Estimates, from a fitted model

For each compound: ML-estimated out-of-plane lattice constant [ångströms]; ML-estimated Hill shear modulus [GPa]; ML-estimated bulk modulus [GPa]; ML-estimated Debye temperature Θ_D [K]; ML-estimated fusion temperature [K]
tetragonal Cs2SbO6 (space group I41/amd), 10.43, 10.4, 26.7, 180, 944
tetragonal NaTaIn2Se4 (space group I-42d), 10.73, 8.5, 21.5, 130, 883
K2Sc6Ge3O14 (space group P-3m1), 9.75, 56, 120, 510, 1873
rhombohedral KLi6NbO6 (space group R-3m), 13.49, 56, 84, 610, 1395
tetragonal Li8N2O (space group I41md), 7.57, 43.4, 57, 730, 1077
hexagonal LiNiBP2O11 (space group P6122), 10.88, 31.3, 40.7, 480, 863
SrCe2CoS5 (space group I4/mcm), 11.91, 33.4, 65, 280, 1695
CaPt2Rh10 (space group P42/nnm), 5.85, 107, 230, 370, 1924
RbZn4V0.9As2.1O12 (space group I-42d), 8.86, 33.2, 74, 380, 1209
tetragonal Hf0.4Zr0.6SiO4 (space group I41/amd), 6.15, 107, 232, 660, 2216
trigonal GdLi2Si2 (space group P-3m1), 7.36, 48.3, 59, 400, 1494
hexagonal ScLa3Sb5 (space group P63/mcm), 6.41, 34.2, 65, 230, 1800
hexagonal AlCo3Nb2 (space group P63/mmc), 9.19, 86, 219, 430, 1729
rhombohedral La2B2Ir5 (space group R-3m), 12.18, 66, 196, 250, 1983
rhombohedral S3ZnCs6O10 (space group R-3), 12.62, 12.3, 26.3, 200, 960
La2Co6.93S0.07 (space group R-3m), 20.89, 32.5, 105, 240, 1366